# Output of a DFT surrogate

Compound & Symmetry & Method & Result \\
\hline
VRuRh & Cmcm & ML-r2SCAN & ΔHf (incl. SOC) -0.27 eV/atom \\
Ba5As2OSe & P4/mmm & ML-HSE06 & predicted minimum direct band gap 1.20 eV \\